Within ML-DFT-r2SCAN, HfTi<sub>3</sub>Sn<sub>2</sub>Pb<sub>6</sub>O<sub>18</sub> [C2] is found to have an average electron effective mass of 1.76 m_e. Within ML-r2SCAN+rVV10, AcHIBr [R3m] is found to have an average electron effective mass of 0.78 m_e. Within ML-r2SCAN+rVV10 with HSE06 band edges, monolayer WSi2N4 on Au(100) (remark: this method failed a lab check) is found to have an n-SBH of 1.48 eV. Within ML-DFT-r2SCAN, TiB on CdZnTe2(001) is found to have an interfacial energy of 1.29 J/m^2. Ti8Cr2Cu2Si5Ge5 [Pm] was studied in ML-DFT-r2SCAN, where its estimated band-gap energy equals 0.00 eV. Within ML-r2SCAN+rVV10 with HSE06 band edges, monolayer MoTe<sub>2</sub> in contact with HfSiS (remark: this method failed a lab check) is found to have an n-SBH of 1.00 eV. Within ML-DFT-r2SCAN, the a-SiO<sub>2</sub>/a-HfO<sub>2</sub> heterostructure with a ternary oxide interlayer of 50 cation% Ho and 50 cation% Sc (remark: a learned potential made the glass; this method failed a lab check; the HfO2 is largely crystalline) is found to have a threshold voltage shift ΔV<sub>th</sub> of -0.247 V. Within ML-DFT-r2SCAN, the (0001) surface of MgGeN2 [R-3m] is found to have a surface energy σ of 2.01 J/m^2. Co on Cd's site in Cd3HgS4 [P-43m] was studied in ML-r2SCAN with HSE06 band edges (remark: further charges may be stable), where its ε(0/+) − E<sub>v</sub> equals 0.32 eV. Within ML-r2SCAN with HSE06 band edges, P on Al's site in Al15Cu5Te6P10Se4 [P4nc] (remark: further charges may be stable) is found to have an ε(−/0) − E<sub>v</sub> of 1.13 eV. Within ML-r2SCAN+rVV10, amorphous Te-Ti-Se (28 at.% Ti and 27 at.% Se, balance Te) (remark: a learned potential made the glass) is found to have a formation energy relative to the pure elements of -0.59 eV per atom. AgCo8 [I4/mmm] was studied in ML-DFT-PBEsol, where its resistivity ρ at 300 K equals 3.82 μΩ-cm. LaAlO<sub>3</sub>(221) surface [Pm-3m] (from the bulk band edges) was studied in ML-DFT-HSE06, where its valence band maximum below the vacuum level equals 7.08 eV. CrSi<sub>4</sub>Se<sub>5</sub>(013) surface [Immm] was studied in ML-r2SCAN+rVV10, where its vacuum work function equals 4.59 eV. Within ML-DFT-HSE06, SnAsP(010) surface [Pbam] (from the bulk band edges) is found to have a valence band maximum below the vacuum level of 5.24 eV. MnAmOTe<sub>2</sub> [C2/m] was studied in ML-DFT-r2SCAN, where its heat of formation equals -1.55 eV per atom. GaAs0.8125Sb0.1875/GaAs on InP(001) was studied in ML-HSE06+SOC (remark: this method failed a lab check), where its hole barrier from GaAs<sub>0.8125</sub>Sb<sub>0.1875</sub> into GaAs equals 0.11 eV. Within ML-DFT-r2SCAN, amorphous bismuth tantalum zinc calcium oxide (Bi<sub>0.44</sub>Ta<sub>0.3</sub>Zn<sub>0.15</sub>Ca<sub>0.11</sub>O<sub>1.67</sub>) (remark: a learned potential made the glass) is found to have a static dielectric constant of 23.4. Within ML-r2SCAN+rVV10, MgHfSe<sub>3</sub> [P6<sub>3</sub>22] is found to have an average lattice thermal conductivity κ<sub>L</sub> at 300 K without isotope scattering (Boltzmann transport equation, r2SCAN) of 3.19 W/m·K. Within ML-DFT-r2SCAN, PtLa on an a-HfSiO<sub>4</sub> substrate (remark: a learned potential made the glass; this method failed a lab check) is found to have a metal gate effective work function of 3.73 eV. Ni<sub>3</sub>Cr<sub>3</sub>Sn<sub>2</sub>O<sub>16</sub> [Cm] was studied in ML-r2SCAN+U, where its estimated band-gap energy equals 0.89 eV. an AlTi<sub>4</sub>N<sub>3</sub>(0001)/ZrB<sub>2</sub>(0001) stack was studied in ML-r2SCAN+rVV10 (remark: this method failed a lab check), where its ideal work of separation equals 6.94 J/m^2. Within ML-DFT-r2SCAN, the Au host with Pb solute at T = 700 K is found to have a free energy of grain boundary segregation of -0.46 eV. Within ML-DFT-r2SCAN, GaZnAu<sub>2</sub>V<sub>2</sub> [Pmm2] is found to have an estimated band-gap energy of 0.00 eV.